These calculated values have been blurred a little, so none is exact

Task: estimate the approximate DFT-HSE06 result for the silicon-silicon pair (Si(Al)–Si(Al)) in α-Al2O3 [R-3c, rhombohedral].
Answer: binding energy of the complex (p-type limit, EF = Ev, positive means attraction) -0.55 eV

Q: What does approximate DFT-HSE06 give for N on C's site next to P on Si's site in 4H-SiC [P63mc]?
A: The (0/+2) CTL above the VBM is 1.7 eV.

Task: estimate the approximate DFT-HSE06 result for the lutetium-niobium pair (Lu(Hf)–Nb(Hf)) in baddeleyite-type HfO2.
Answer: (-2/-1) CTL above the VBM 5.62 eV

Task: estimate the approximate DFT-HSE06 result for the aluminum-germanium pair (Al(Zr)–Ge(Zr)) in m-ZrO2 (remark: the host may rearrange around Al_Zr–Ge_Zr(+1)).
Answer: (0/+1) CTL above the VBM 0.65 eV

Task: estimate the approximate DFT-HSE06 result for a calcium–fluorine divacancy (Va(Ca)–Va(F)) in cubic CaF2 (remark: the host may rearrange around v_Ca(0)).
Answer: binding energy of the complex (neutral defects, positive means attraction) 6.74 eV

Task: estimate the approximate DFT-HSE06 result for the gold-carbon pair (Au(Si)–C(Si)) in Si.
Answer: binding energy of the complex (neutral defects, positive means attraction) -0.19 eV

Q: What does approximate DFT-HSE06 give for Li on Ga's site next to Mn on Ga's site in wurtzite GaN [P63mc]?
A: The (-3/-2) CTL above the VBM is 3.25 eV.

Task: estimate the approximate DFT-r2SCAN result for C(i) diffusion in monoclinic Ga2O3 [C2/m, monoclinic] (β-phase, 4+ charge state).
Answer: migration barrier along [0 1 0] 1.4 eV

Q: What does approximate DFT-r2SCAN give for diffusion of yttrium-site indium via yttrium vacancies in cubic Y2O3 [Ia-3, cubic] (bixbyite, 3- charge state)?
A: The migration barrier for 3D diffusion is 2.68 eV.